1. amorphous Ag40Ge30Ga30 oxide: ML-r2SCAN+rVV10 (remark: a learned potential made the glass) per-atom formation energy -1.49 eV/atom
2. amorphous gallium lutetium silicon oxynitride (Ga$_{0.39}$Lu$_{0.33}$Si$_{0.28}$O$_{0.564}$N$_{0.718}$): ML-r2SCAN+rVV10 (remark: a learned potential made the glass) per-atom formation energy -1.87 eV/atom
3. amorphous Se$_{0.58}$As$_{0.23}$S$_{0.19}$: ML-r2SCAN+rVV10 (remark: a learned potential made the glass) per-atom formation energy 0.03 eV/atom
4. amorphous silicon zirconium oxynitride (Si$_{0.92}$Zr$_{0.08}$O$_{0.332}$N$_{1.112}$): ML-r2SCAN+rVV10 (remark: a learned potential made the glass) per-atom formation energy -1.49 eV/atom